Values estimated by a neural network:

| crystal | symmetry | system | method | remark | result |
|---|---|---|---|---|---|
| CsIF4 | I4/mcm | (105)-oriented surface | ML-r2SCAN+rVV10 | - | surface formation energy 0.22 J m-2 |
| Ca3Cu2Au4 | C2/m | - | ML-DFT (r2SCAN) | - | unscreened plasma frequency 4.99 eV |
| interface between K(110) and CaTiO3(001) (orthorhombic perovskite type) | - | - | ML-r2SCAN+rVV10 | this method failed a lab check | ideal work of separation 0.70 J m-2 |
| AcSAt | P4/nmm | - | ML-r2SCAN+rVV10 | - | predicted VBM–CBM gap 3.00 eV |